Estimates, from a fitted model

Columns: ML-estimated lattice constant c [Å]; ML-estimated heat conductivity [W m⁻¹ K⁻¹]; ML-estimated isotropic shear modulus [GPa]; ML-estimated bulk modulus B [gigapascals]
I4/mmm Br2Ca3Fe2O5, 17.49 4.85 35.8 73
P4/nmm AsFMnSr, 8.99 4.27 31.6 56
I4/mmm La1.2Sr0.8MnO4, 13.68 3.39 66 126
I4/mmm BaMn0.72Fe1.28As2, 13.33 2.26 35.1 59
P63/mmc RbVRuO5, 8.38 2.27 27.9 52
P42/mnm F6Na2P, 6.73 2.06 11.0 26.1
P63 AlLa3PdS7, 5.64 1.14 28.9 62
P4/ncc Ge2K2Se6Zn, 13.98 0.83 11.5 20.0